Machine-learning estimates for real and hypothetical materials (not first-principles results).

When B incorporated on the C sublattice in Al2C2Mg in P-3m1, no. 164 is calculated with ML-HSE06 (remark: further charges may be stable), the (1+/0) defect level above the top of the valence band is 0.21 eV.

We ran ML-HSE06 on Ge incorporated on the Ga sublattice in Ga2MgN4Sn in Pmn21, no. 31 (remark: further charges may be stable) and found that its (1+/0) defect level above the top of the valence band is 2.55 eV.

We ran ML-HSE06 on Ga incorporated on the vanadium sublattice in FO5SeSrV in Pbca, no. 61 (remark: further charges may be stable) and found that its (1+/0) defect level above the top of the valence band is 1.52 eV.

We ran ML-DD-RSH-CAM on Al incorporated on the Zn sublattice in As2O7Zn2 in C2/c, no. 15 (remark: further charges may be stable) and found that its (1+/0) defect level above the top of the valence band is 5.83 eV.

We ran ML-HSE06 on Ti incorporated on the Al sublattice in ordered AgGa0.5Al0.5Se2 in I-4, no. 82 (remark: further charges may be stable) and found that its (1+/0) defect level above the top of the valence band is 0.78 eV.

We ran ML-r²SCAN with HSE06 band edges on a S-on-Hg antisite in BeHg3S4 in P-43m, no. 215 (remark: further charges may be stable) and found that its (1+/0) defect level above the top of the valence band is 0.61 eV.

We ran ML-HSE06 on O vacancy in RaCaO2 in Pnma (remark: further charges may be stable) and found that its (1+/0) defect level above the top of the valence band is 3.54 eV.

We ran ML-r²SCAN with HSE06 band edges on S incorporated on the F sublattice in F3Ir in R-3c, no. 167 (remark: further charges may be stable) and found that its (1+/0) defect level above the top of the valence band is 0.52 eV.

When Ru incorporated on the Zn sublattice in SZn in F-43m, no. 216 is calculated with ML-r²SCAN with HSE06 band edges (remark: further charges may be stable), the (1+/0) defect level above the top of the valence band is 1.28 eV.

We ran ML-r²SCAN with HSE06 band edges on a Ga-on-Cd antisite in As4CdGa4Se in R3m, no. 160 (remark: further charges may be stable) and found that its (1+/0) defect level above the top of the valence band is 1.12 eV.

We ran ML-HSE06 on vanadium incorporated on the Hf sublattice in HfO2 in P21/c, no. 14 (remark: further charges may be stable) and found that its (1+/0) defect level above the top of the valence band is 1.47 eV.

We ran ML-DD-RSH-CAM on I incorporated on the Te sublattice in ordered CdTe0.25Se0.75 in P-43m, no. 215 (remark: further charges may be stable) and found that its (1+/0) defect level above the top of the valence band is 1.86 eV.

When Cl incorporated on the O sublattice in K6O7Si2 in P21/c, no. 14 is calculated with ML-HSE06 (remark: further charges may be stable), the (1+/0) defect level above the top of the valence band is 4.21 eV.

When Cu incorporated on the Zn sublattice in Mg6S5Se6Zn3 in Cmc21, no. 36 is calculated with ML-HSE06 (remark: further charges may be stable), the (1+/0) defect level above the top of the valence band is 0.03 eV.

We ran ML-r²SCAN+rVV10 with HSE06 band edges on Ho incorporated on the Te sublattice in Sc2Te3 in Fddd, no. 70 (remark: further charges may be stable; 4f levels left out) and found that its (1+/0) defect level above the top of the valence band is 0.45 eV.

When H incorporated on the Te sublattice in AgCdNaSiTe4 in I-4, no. 82 is calculated with ML-DD-RSH-CAM (remark: further charges may be stable), the (1+/0) defect level above the top of the valence band is 0.88 eV.

We ran ML-r²SCAN with HSE06 band edges on interstitial H in ordered LiTa0.125Nb0.875O3 in R3, no. 146 (remark: further charges may be stable) and found that its (1+/0) defect level above the top of the valence band is 4.34 eV.

When a Ti-on-Bi antisite in sillenite-type Bi12O20Ti is calculated with ML-r²SCAN with HSE06 band edges (remark: further charges may be stable), the (1+/0) defect level above the top of the valence band is 3.04 eV.

When C incorporated on the O sublattice in BaO3Si in P-1, no. 2 is calculated with ML-r²SCAN with HSE06 band edges (remark: further charges may be stable), the (1+/0) defect level above the top of the valence band is 2.64 eV.

We ran ML-DD-RSH-CAM on a P vacancy defect in ordered In0.5Al0.5P in P-4m2, no. 115 (remark: further charges may be stable) and found that its (1+/0) defect level above the top of the valence band is 1.67 eV.

We ran ML-DD-RSH-CAM on S vacancy in CTlS in Pnma (remark: further charges may be stable) and found that its (1+/0) defect level above the top of the valence band is 1.08 eV.

We ran ML-HSE06 on Pd on Zn's site in Mg3ZnS4 in P-43m (remark: further charges may be stable) and found that its (1+/0) defect level above the top of the valence band is 0.62 eV.

We ran ML-r²SCAN+rVV10 with HSE06 band edges on Y on Ca's site in CaLaAgTe3 in P21/m (remark: further charges may be stable) and found that its (1+/0) defect level above the top of the valence band is 1.19 eV.

We ran ML-r²SCAN with HSE06 band edges on Ru on O's site in TlNbOCl4 in Pbca (remark: further charges may be stable) and found that its (1+/0) defect level above the top of the valence band is 1.69 eV.

We ran ML-r²SCAN with HSE06 band edges on Sb vacancy in LiSrAlSb2 in P-1 (remark: further charges may be stable) and found that its (1+/0) defect level above the top of the valence band is 0.65 eV.

We ran ML-HSE06 on Nb incorporated on the Sn sublattice in O8SnSr6 in Fm-3m, no. 225 (remark: further charges may be stable) and found that its (1+/0) defect level above the top of the valence band is 3.89 eV.

When interstitial H in CaCu2S2 in P-3m1, no. 164 is calculated with ML-DD-RSH-CAM (remark: further charges may be stable), the (1+/0) defect level above the top of the valence band is 1.24 eV.

When La incorporated on the Sr sublattice in ordered Ba1.5Sr0.5Zn0.5Hg0.5O3 in Pna21, no. 33 is calculated with ML-r²SCAN with HSE06 band edges (remark: further charges may be stable), the (1+/0) defect level above the top of the valence band is 2.89 eV.

When Co incorporated on the H sublattice in H6O6Rb3Sc in R-3c, no. 167 is calculated with ML-r²SCAN with HSE06 band edges (remark: further charges may be stable), the (1+/0) defect level above the top of the valence band is 2.66 eV.

When interstitial H in F4Pd in Fdd2, no. 43 is calculated with ML-HSE06 (remark: further charges may be stable), the (1+/0) defect level above the top of the valence band is 1.18 eV.

We ran ML-HSE06 on Al on Mg's site in MgSe in P63mc (remark: further charges may be stable) and found that its (1+/0) defect level above the top of the valence band is 3.56 eV.

When an As vacancy defect in AsCaLaTe in F-43m, no. 216 is calculated with ML-r²SCAN with HSE06 band edges (remark: further charges may be stable), the (1+/0) defect level above the top of the valence band is 1.14 eV.